# A fitted model's guesses for possibly hypothetical materials (not calculations)

We ran ML-r2SCAN with HSE06 band edges on the Sb_Sn defect in stannite-type Ag₂ZnSnS₄ (remark: further charges may be stable) and found that its ε(+/0) − Ev is 0.84 eV.
We ran ML-DD-RSH-CAM on the Va_Sn defect in SrGaSnH [P3m1] (remark: further charges may be stable) and found that its ε(+/0) − Ev is 0.04 eV.
We ran ML-r2SCAN with HSE06 band edges on the Al_Sn defect in Mg₂SnGeP₄ [I4̄] (remark: further charges may be stable) and found that its ε(+/0) − Ev is 0.10 eV.
We ran ML-HSE06 on the P_Si defect in SiSeS [C2/m] (remark: further charges may be stable) and found that its ε(+/0) − Ev is 1.62 eV.
We ran ML-r2SCAN with HSE06 band edges on the Fe_Pu defect in PuO₂ [Fm3̄m] (remark: further charges may be stable) and found that its ε(+/0) − Ev is 0.91 eV.
When the Va_Li defect in LiCdAs [F4̄3m] is calculated with ML-r2SCAN+rVV10 with HSE06 band edges (remark: further charges may be stable), the ε(+/0) − Ev is 0.01 eV.
We ran ML-HSE06 on the Cl_S defect in CaCu₂S₂ [P3̄m1] (remark: further charges may be stable) and found that its ε(+/0) − Ev is 2.39 eV.
When the Ho_Cs defect in CsHoS₂ [R3̄m] is calculated with ML-HSE06 (remark: further charges may be stable; 4f levels left out), the ε(+/0) − Ev is 2.87 eV.
When the N_C defect in SiC [P6₃mc] is calculated with ML-r2SCAN with HSE06 band edges (remark: further charges may be stable), the ε(+/0) − Ev is 2.93 eV.
When the Sb_Pb defect in NaPbB₅O₉ [P2₁/c] is calculated with ML-HSE06 (remark: further charges may be stable), the ε(+/0) − Ev is 3.92 eV.
When the Ni_Si defect in orthorhombic Bi₂SiO₅ [Cmc2₁] is calculated with ML-HSE06 (remark: further charges may be stable), the ε(+/0) − Ev is 0.01 eV.
We ran ML-HSE06 on W on Nb's site in KCu2NbSe4 [Ama2] (remark: further charges may be stable) and found that its ε(+/0) − Ev is 1.37 eV.